Machine-learning estimates, not calculations

Formula, Functional, Remark, Work of separation [J/m²]
Pnma LaBO₃ (100) covered by Cmcm LaRh (010), ML-estimated r2SCAN+rVV10, this method failed a lab check: work of separation, 1.15
Pnma Ir2Si(001) on P63/mmc K3Sb(0001), ML-estimated r2SCAN+rVV10, this method failed a lab check: work of separation, 1.23
P2₁/m HfSe₃ (001) covered by Cmcm NiB (010), ML-estimated r2SCAN+rVV10, this method failed a lab check: work of separation, 0.75
Pm-3m ThTe (110) covered by Pnma Pd₃B (001), ML-estimated r2SCAN+rVV10, -, 2.79
P63/mmc Ho(0001) on I41/amd NbBO4(100), ML-estimated r2SCAN+rVV10, this method failed a lab check: work of separation, 3.19
R-3m BaNiF₆ (10-10) covered by I222 Ag₂BaSnS₄ (001), ML-estimated r2SCAN+rVV10, -, 0.83
P-6m2 NbN (10-10) covered by Cmcm CrB (021), ML-estimated r2SCAN+rVV10, -, 4.51
C2/m TaTe₂ (20-1) covered by P-3m1 Ta₂C (0001), ML-estimated r2SCAN+rVV10, -, 1.8
P3₁21 BeF₂ (10-10) covered by Pmc2₁ AlGaN₂ (010) [wurtzite (10-10)], ML-estimated r2SCAN+rVV10, -, 1.63
Pnma Sb₂S₃ (101) covered by P6₃/mmc Ti (0001), ML-estimated r2SCAN+rVV10, this method failed a lab check: work of separation, 3.53
R-3c GaF₃ (01-12) covered by P6₃/mmc Ru (0001), ML-estimated r2SCAN+rVV10, this method failed a lab check: work of separation, 0.75
Fm-3m LaP (100) covered by Fm-3m PbSe (100), ML-estimated r2SCAN+rVV10, -, 1.31
Pnma YAlO₃ (110) covered by P6₃mc AlN (10-10), ML-estimated r2SCAN+rVV10, -, 2.6
P-3m1 TiSe2(0001) on Pmmn Ag3Sn(001), ML-estimated r2SCAN+rVV10, -, 0.69
I-42d CdSiAs₂ (101) covered by P6₃/mmc AgAlO₂ (10-10), ML-estimated r2SCAN+rVV10, -, 0.58
P4₂/mnm IrO₂ (101) covered by P-3m1 Ag₂F (10-10), ML-estimated r2SCAN+rVV10, -, 1.43
Cmcm AgCuS (001) covered by P-3m1 SiTe₂ (0001), ML-estimated r2SCAN+rVV10, this method failed a lab check: work of separation, 0.82
Amm2 La₄O₄Se₃ (100) covered by P6₃/mmc Pt₂Si₃ (0001), ML-estimated r2SCAN+rVV10, this method failed a lab check: work of separation, 1.09
P6₃/mmc ZrNi₃ (10-10) covered by P6/mmm SrPd₅ (10-10), ML-estimated r2SCAN+rVV10, -, 4.17
Pm-3n Cr₃Si (100) covered by I4/m Nb₄N₅ (100), ML-estimated r2SCAN+rVV10, -, 3.2
Pnnm RuAs₂ (010) covered by P-6m2 WN (10-10), ML-estimated r2SCAN+rVV10, this method failed a lab check: work of separation, 1.1
NiAl(110) on BaSO4(100) (baryte structure), ML-estimated r2SCAN+rVV10, this method failed a lab check: a work of adhesion's change between two substrates, 0.49
Pm-3m LaMg (110) covered by R32 Ni₃S₂ (01-12), ML-estimated r2SCAN+rVV10, -, 3.2
C2/c Cu₆Sn₅ (001) covered by Fm-3m ScB₁₂ (110), ML-estimated r2SCAN+rVV10, -, 2.42